single-layer MoSe2 in contact with TaS2 by ML-r²SCAN+rVV10 → unrelaxed work of adhesion 0.35 J m⁻²
single-layer SnSe2 in contact with In(001) by ML-r²SCAN+rVV10 → unrelaxed work of adhesion 1.26 J m⁻²
single-layer Bi2Te3 in contact with CoSi2(111) by ML-r²SCAN+rVV10 → unrelaxed work of adhesion 0.63 J m⁻²
single-layer GaS in contact with Sn(101) by ML-r²SCAN+rVV10 → unrelaxed work of adhesion 0.27 J m⁻²
single-layer SnS in contact with WSi2(110) by ML-r²SCAN+rVV10 → unrelaxed work of adhesion 1.51 J m⁻²
monolayer GaTe on Ir(111) by ML-r²SCAN+rVV10 → unrelaxed work of adhesion 1.23 J m⁻²
single-layer α-In2Se3 (octahedral In down) in contact with W(111) by ML-r²SCAN+rVV10 → unrelaxed work of adhesion 4.30 J m⁻²
single-layer BiOI in contact with NbC(100) by ML-r²SCAN+rVV10 → unrelaxed work of adhesion 0.46 J m⁻²
single-layer GaTe in contact with Ga(010) by ML-r²SCAN+rVV10 → unrelaxed work of adhesion 0.41 J m⁻²
single-layer PbI2 in contact with Cu(100) by ML-r²SCAN+rVV10 → unrelaxed work of adhesion 0.48 J m⁻²
single-layer GaSe in contact with Ag(111) by ML-r²SCAN+rVV10 → unrelaxed work of adhesion 0.50 J m⁻²
single-layer Sb2Te3 in contact with Sn(100) by ML-r²SCAN+rVV10 → unrelaxed work of adhesion 0.44 J m⁻²
monolayer α-In2Se3 (tetrahedral In down) on Cu(111) by ML-r²SCAN+rVV10 → unrelaxed work of adhesion 0.70 J m⁻²
single-layer WSSe (S side down) in contact with Zr(0001) by ML-r²SCAN+rVV10 → unrelaxed work of adhesion 2.68 J m⁻²
single-layer MoSSe (S side down) in contact with Zr(0001) by ML-r²SCAN+rVV10 → unrelaxed work of adhesion 3.19 J m⁻²
single-layer GaSe in contact with NbS2 by ML-r²SCAN+rVV10 → unrelaxed work of adhesion 0.27 J m⁻²
single-layer GeS in contact with ZrC(100) by ML-r²SCAN+rVV10 → unrelaxed work of adhesion 1.03 J m⁻²
single-layer MoSSe (Se side down) in contact with Cu3Au(111) by ML-r²SCAN+rVV10 → unrelaxed work of adhesion 0.75 J m⁻²
monolayer GaS on ZrN(100) by ML-r²SCAN+rVV10 → unrelaxed work of adhesion 1.45 J m⁻²
single-layer WSSe (S side down) in contact with Co(0001) by ML-r²SCAN+rVV10 → unrelaxed work of adhesion 1.12 J m⁻²
single-layer HfSe2 in contact with CoSi2(111) by ML-r²SCAN+rVV10 → unrelaxed work of adhesion 0.53 J m⁻²
single-layer InSe in contact with TiTe2 by ML-r²SCAN+rVV10 → unrelaxed work of adhesion 0.25 J m⁻²
single-layer InSe in contact with Ag(100) by ML-r²SCAN+rVV10 → unrelaxed work of adhesion 0.60 J m⁻²
single-layer WSSe (Se side down) in contact with ZrC(100) by ML-r²SCAN+rVV10 → unrelaxed work of adhesion 0.48 J m⁻²